Predictions of a model fitted to DFT for materials that may not exist (not simulated directly):

ML-r2SCAN, quasi-harmonic to first order predicts that SiW3 (Immm) has an α_V/3 at 300 K (r2SCAN) of 5.2 ppm/°C.
ML-DFT-r2SCAN predicts that Al2 Ca3 Ge2 H4 (P2₁, #4) has a G-modulus of 35.4 GPa.